Neural-network predictions for materials that may not exist

crystal & symmetry & method & remark & result \\
\hline
orthorhombic calcium platinum sulfide (Ca$_{3}$PtS$_{5}$) & Pnma, #62 & ML-r²SCAN+rVV10 & - & hole mass 1.3 m_e \\
trigonal BaHgSbH & P3m1, #156 & ML-r²SCAN+rVV10 & - & estimated band gap 0.7 eV \\
AsSe (2L) & - & ML-r²SCAN+rVV10 & this method failed a lab check & work of separation 0.30 J/m² \\
monoclinic sodium titanium oxide (Na$_{2}$TiO$_{3}$) & C2/c, #15 & ML-r2SCAN meta-GGA & - & mean lattice thermal conductivity with one isotope of each element at 300 K by the Boltzmann equation in r2SCAN 6 W/(m K) \\